Hf5PbBi4 [I4/m] | ML-r2SCAN+rVV10 | formation energy with SOC: -0.15 eV atom⁻¹